rhombohedral RhLa6O12 (space group R-3) | ML-r²SCAN | electron effective mass 14 m₀
monoclinic Be2ScMgLa3S9 (space group C2/c) | ML-r2SCAN+rVV10 | electron effective mass 1.0 m₀
monoclinic CaFe3Co2O9H (space group P21/c) | ML-r2SCAN+U | electron effective mass 8 m₀
orthorhombic Y7LaTe20O52 (space group I222) | ML-r2SCAN+rVV10 | electron effective mass 2.7 m₀